ML-r2SCAN gives GaZnAsS in #160 (at 300 K) a heat capacity weighted anharmonic linewidth percent of frequency of 0.98. ML-r2SCAN predicts that Ra₆BrCl₇O₂ in #198 (at 300 K) has a heat capacity weighted anharmonic linewidth percent of frequency of 4.35. ML-r2SCAN predicts that CaTiB₂O₆ in #148 (at 300 K) has a heat capacity weighted anharmonic linewidth percent of frequency of 1.61. ML-r2SCAN gives CdPtB₂O₆ in #148 (at 300 K) a heat capacity weighted anharmonic linewidth percent of frequency of 0.95. ML-r²SCAN+U predicts that GaMnSmO₅ in #2 (at 300 K) has a heat capacity weighted anharmonic linewidth percent of frequency of 1.46. ML-r2SCAN predicts that BaNa₂SiO₄ in #121 (at 300 K) has a heat capacity weighted anharmonic linewidth percent of frequency of 3.46. ML-r²SCAN+U gives Fe₅Sc₂O₂F₁₆ in #148 (at 300 K) a heat capacity weighted anharmonic linewidth percent of frequency of 3.21. ML-r²SCAN+U gives WMoO6 in P-1 (at 300 K) a heat capacity weighted anharmonic linewidth percent of frequency of 2.64. ML-r²SCAN+U predicts that CuMn2F6 in P42/mnm (at 300 K) has a heat capacity weighted anharmonic linewidth percent of frequency of 3.76. ML-r²SCAN+U predicts that Fr4Co3F10 in P-1 (at 300 K) has a heat capacity weighted anharmonic linewidth percent of frequency of 6.09. ML-r2SCAN predicts that WZnCa₂O₆ in #25 (at 300 K) has a heat capacity weighted anharmonic linewidth percent of frequency of 3.91. ML-r²SCAN+rVV10 gives K3AlP2 in P-1 (at 300 K) a heat capacity weighted anharmonic linewidth percent of frequency of 3.74. ML-r2SCAN gives Ca3CdBi4O12 in P-1 (at 300 K) a heat capacity weighted anharmonic linewidth percent of frequency of 5.64. ML-r²SCAN+rVV10 predicts that BaCa3Sb2O in P-1 (at 300 K) has a heat capacity weighted anharmonic linewidth percent of frequency of 2.11. ML-r²SCAN+U predicts that Ba6YCr(BO3)6 in R-3 (at 300 K) has a heat capacity weighted anharmonic linewidth percent of frequency of 2.14. ML-r2SCAN predicts that Na₂SrSiSeS₃ in #100 (at 300 K) has a heat capacity weighted anharmonic linewidth percent of frequency of 5.59. ML-r2SCAN gives HfNb2O7 in C2/c (at 300 K) a heat capacity weighted anharmonic linewidth percent of frequency of 2.27. ML-r²SCAN+U predicts that Ca5SnO6 in C2/m (at 300 K) has a heat capacity weighted anharmonic linewidth percent of frequency of 3.49. ML-r2SCAN predicts that MgGePtO5 in C2/c (at 300 K) has a heat capacity weighted anharmonic linewidth percent of frequency of 1.57. ML-r²SCAN+rVV10 predicts that Sr₅Te₄Se in #139 (at 300 K) has a heat capacity weighted anharmonic linewidth percent of frequency of 1.05. ML-r2SCAN gives Ca3OF4 in P213 (at 300 K) a heat capacity weighted anharmonic linewidth percent of frequency of 2.64. ML-r2SCAN predicts that CdK₂GeSe₂S₂ in #42 (at 300 K) has a heat capacity weighted anharmonic linewidth percent of frequency of 4.72. ML-r2SCAN predicts that Hf₃Cd₂Se₈ in #1 (at 300 K) has a heat capacity weighted anharmonic linewidth percent of frequency of 2.88. ML-r2SCAN predicts that Al₄BeS₇ in #12 (at 300 K) has a heat capacity weighted anharmonic linewidth percent of frequency of 3.10.